Estimated by a model fitted to DFT

compound	theory	remark	work of separation [J/m²]
tetragonal YSi2 (101) on tetragonal Ag2ZnSnS4 (001)	ML-predicted r2SCAN+rVV10	this method failed a lab check: work of separation	1.4
cubic PdGa (100) on rhombohedral Ba2NF (01-12)	ML-predicted r2SCAN+rVV10	this method failed a lab check: work of separation	0.7
tetragonal W2B (211) on cubic TiN (100)	ML-predicted r2SCAN+rVV10	-	2.7
cubic TmAu (100) on trigonal PtTe2 (0001)	ML-predicted r2SCAN+rVV10	-	2.1
tetragonal Ta2Si (101) on orthorhombic Co2Si (001)	ML-predicted r2SCAN+rVV10	-	4.5
P63/mmc Cr2AlC(0001) on Imma BaAg2(011)	ML-predicted r2SCAN+rVV10	-	2.1
Fm-3m ErAs(100) on F-43m ZnSe(110)	ML-predicted r2SCAN+rVV10	this method failed a lab check: work of separation	0.6
hexagonal Tl (10-10) on cubic Na (110)	ML-predicted r2SCAN+rVV10	-	0.8
orthorhombic Ni2Si (100) on hexagonal ZrNi3 (10-11)	ML-predicted r2SCAN+rVV10	-	4.5
tetragonal CoGa3 (001) on cubic NbC (100)	ML-predicted r2SCAN+rVV10	-	2.3
trigonal GeO2 (10-10) on rhombohedral KBrO3 (11-20)	ML-predicted r2SCAN+rVV10	-	1.1
hexagonal Sc5Si3 (10-10) on orthorhombic NiFe2O4 (100) [spinel (110)]	ML-predicted r2SCAN+rVV10	this method failed a lab check: work of separation	3.6